Machine-learning estimates, not calculations

crystal; theory; interface separation energy [J m⁻²]
Ca₂PI(101̄4) deposited on AlAs(110); ML-estimated r2SCAN+rVV10; 0.6
P63/mmc K3Bi(0001) on Fm-3m KCl(100); ML-estimated r2SCAN+rVV10; 0.2
Pnma ThSe2(100) on Pm-3m KMgF3(100); ML-estimated r2SCAN+rVV10; 0.2
BiI₃(011̄2) deposited on BaMoO₄(001); ML-estimated r2SCAN+rVV10; 0.4